Estimated by a model fitted to DFT

[ML-estimated HSE06] 4H-SiC, titanium–carbon complex (Ti_Si–C_i) (remark: shallow levels aren't counted): acceptor level (0/-) below E_c = 0.92 eV
[ML-HSE06] monoclinic HfO2 [P21/c], Si on O's site next to a vacancy of O: association energy (n-type limit, E_F = E_c, positive if bound) = 0.35 eV
[ML-estimated HSE06] wurtzite AlN [P63mc], Si on N's site next to interstitial N (remark: shallow levels aren't counted): transition level (4+/3+) below E_c = 4.57 eV
[ML-predicted HSE06] theta-Al2O3, lanthanum–potassium complex (La_Al–K_i) (remark: shallow levels aren't counted): double donor level (2+/+) above E_v = 0.26 eV
[ML-estimated HSE06] diamond cubic Si [Fd-3m, no. 227], copper–hydrogen complex (Cu_i–H_i) (remark: shallow levels aren't counted): transition level (2+/0) above E_v = 0.04 eV
[ML-estimated HSE06] SiO2 [P3221, no. 154], vacancy-assisted diffusion of substitutional selenium on oxygen sites, α-quartz, q = 0: migration barrier = 5.04 eV
[ML-predicted HSE06] sinoite (Si2N2O), fluorine–oxygen complex (F_O–O_i): association energy ((F_O–O_i)′′′ from F_O′ + O_i′′, positive if bound) = -0.42 eV
[ML-estimated HSE06] ZrO2 [P42/nmc, no. 137], diffusion of interstitial beryllium, tetragonal, q = +2: migration barrier = 1.18 eV
[ML-estimated HSE06] ZB GaAs, tantalum–vacancy complex (TaGa–VGa): association energy ((Ta_Ga–Vac_Ga)′′ from Ta_Ga^• + Vac_Ga′′′, positive if bound) = 1.09 eV
[surrogate HSE06] wurtzite ZnO, carbon–magnesium complex (CZn–MgZn): association energy (neutral pair from neutral constituents, positive if bound) = 0.24 eV
[ML-predicted HSE06] zinc-blende ZnSe, tin–oxygen complex (Sn_Zn–O_i): association energy ((Sn_Zn–O_i)^× from Sn_Zn^× + O_i^×, positive if bound) = 0.24 eV
[ML-predicted HSE06] zinc-blende GaP [F-43m], Cu on Ga's site next to In on Ga's site (remark: shallow levels aren't counted): double acceptor level (-/2-) above E_v = 0.8 eV
[surrogate HSE06] beta-Si3N4, lanthanum–oxygen complex (La_Si–O_i): association energy ((La_Si–O_i)^× from La_Si^× + O_i^×, positive if bound) = 1.34 eV
[estimated HSE06] TiO2 [P42/mnm, no. 136], diffusion of interstitial tantalum, rutile, q = +5: migration barrier = 1.43 eV
[ML-HSE06] zinc-blende ZnS [F-43m, no. 216], chlorine–tungsten complex (ClS–WZn) (remark: shallow levels aren't counted): double donor level (2+/+) above E_v = 1.41 eV
[surrogate HSE06] 2H-WSe2 [P63/mmc, no. 194], tin–nitrogen complex (Sn_W–N_i): association energy ((Sn_W–N_i)′ from Sn_W′ + N_i^×, positive if bound) = 1.02 eV
[ML-HSE06] InGaZnO4 [P2/m], Mg on Ga's site next to Sn on Ga's site, an ordered alloy: association energy (n-type limit, E_F = E_c, positive if bound) = 0.45 eV
[ML-predicted HSE06] beta-Ga2O3 [C2/m], W on Ga's site next to interstitial Ga (remark: shallow levels aren't counted): donor level (+/0) above E_v = 4.02 eV
[estimated HSE06] wurtzite GaN [P63mc], Li on Ga's site next to Si on N's site (remark: shallow levels aren't counted): transition level (5+/4+) above E_v = 0.23 eV
[ML-estimated HSE06] diamond-cubic Ge, indium–tellurium complex (InGe–TeGe): association energy ((In_Ge–Te_Ge)^• from In_Ge′ + Te_Ge^••, positive if bound) = 0.89 eV
[ML-predicted HSE06] MgO [Fm-3m], Cd on Mg's site next to La on Mg's site (remark: shallow levels aren't counted): acceptor level (0/-) above E_v = 6.41 eV
[ML-predicted HSE06] zinc-blende SiGe, phosphorus–palladium complex (PGe–PdSi), ordered alloy phase: association energy ((P_Ge–Pd_Si)^• from P_Ge^• + Pd_Si^×, positive if bound) = 0.48 eV
[ML-estimated HSE06] h-BN [P63/mmc], P on B's site next to interstitial Li: association energy ((P_B–Li_i)′ from P_B^× + Li_i′, positive if bound) = 3.53 eV
[estimated HSE06] alpha-quartz GeO2 [P3121], As on O's site next to Hf on Ge's site: association energy ((As_O–Hf_Ge)^••••• from As_O^••• + Hf_Ge^• + h⁺, positive if bound) = 2.03 eV
[ML-r2SCAN] W [Im-3m, no. 229], vacancy-assisted diffusion of substitutional rhenium on tungsten sites, bcc: migration barrier = 2.07 eV
[ML-HSE06] CuAu-I ordered InGaAs2 [P-4m2, no. 115], silver–carbon complex (AgIn–CAs), ordered alloy phase (remark: shallow levels aren't counted): double acceptor level (-/2-) below E_c = 0.28 eV